ML-HSE06 gives V on Sc's site in Sc2O3 (R-3c) (remark: further charges may be stable) an acceptor ionization energy (0/-1) of 4.4 eV.
ML-RPBE predicts that the (11-26) surface plane of GdGaO3 (#167) has a RPBE adsorption energy of OH of 0.9 eV.
ML-r²SCAN with HSE06 band edges gives the point defect W_Zr in BaLaScZrO6 (#4) (remark: further charges may be stable) an acceptor ionization energy (0/-1) of 4.5 eV.
ML-r²SCAN gives an isolated Bi impurity in Ti (#194) a solution energy E_sol (elemental solute reference) of -0.4 eV.
an ML model of the study of adsorption in HSE06 (starting from r²SCAN's structures) predicts that the (103) surface plane of BaLaCoO4 (#19) has a ΔE_F* (HSE06) of -0.5 eV.
ML-HSE06 gives BiPO4 (I41/amd) an ε(0) of 29.
ML-r²SCAN+rVV10 predicts that the (111) surface plane of ZnNi3S4 (#223) has a work function of 5.3 eV.
ML-PBEsol gives the (010) surface plane of Fe4Ga2O (#11) a work function of 4.6 eV.
ML-r²SCAN gives YPd4In8 (I4/mmm) a plasma energy ħω_p (r2SCAN) of 4.5 eV.
ML-r²SCAN+rVV10 gives Tl3AlSb2Te6 (#163) a modulus of elasticity in shear of 20 GPa.
ML-r²SCAN+rVV10 with HSE06 band edges gives an orthorhombic W2C(010) contact on orthorhombic GaO2H(100) (remark: this method failed a lab check) an E_c − E_F at the interface of 0.9 eV.
ML-r²SCAN+rVV10 gives tellurium-selenium-sulfur glass (48 at.% Te, 48 at.% Se and 4 at.% S) (remark: a learned potential made the glass) an E-modulus of 16 GPa.
ML-r²SCAN+U+rVV10 predicts that Sr2YCrO5 (#113) (at a temperature of 300 K) has a lattice contribution to thermal conductivity in the isotopically pure limit of 3 W/mK.
ML-r²SCAN gives a neutral F vacancy in Na5Pr4Si4O16F (I-4) (F-rich) a formation enthalpy of 6.6 eV.
ML-HSE06 predicts that Li2Tl2IrO6 (#12) has an estimated E_gap of 0.2 eV.
ML-r²SCAN+rVV10 predicts that Sn19.7Ge9.4W3.2O67.7 glass (remark: a learned potential made the glass) has a density (d) of 5.9 g/cm3.
ML-r²SCAN gives ZnS(001) covered by V2Ga5 an energy per unit interface area of 1.0 J/m2.
ML-r²SCAN predicts that Ga17.9Ta13.8In2.8O65.5 glass (remark: a learned potential made the glass) has a DC dielectric constant of 14.
ML-r²SCAN+rVV10 gives Hf27.8W4.2O68.1 glass (remark: a learned potential made the glass) a formation energy of -3.5 eV/atom.
ML-r²SCAN predicts that K3CuS2 (#214) has a modulus of elasticity in shear of 8 GPa.
ML-r²SCAN gives the (10-10) surface plane of Li2CaGe3 (#194) a work function of 3.2 eV.
ML-r²SCAN predicts that Ca3Pt2Si2 (Pbcm) has an estimated E_gap of 0.0 eV.
ML-HSE06 predicts that the point defect F_O in B2O3 (#60) (remark: further charges may be stable) has a charge-state transition level (+1/0) referenced to the VBM of 6.7 eV.
ML-r²SCAN+rVV10 with HSE06 band edges gives a tetragonal Ti5Te4(110) contact on orthorhombic GeAsSe(001) (remark: this method failed a lab check) an E_c − E_F at the interface of 0.7 eV.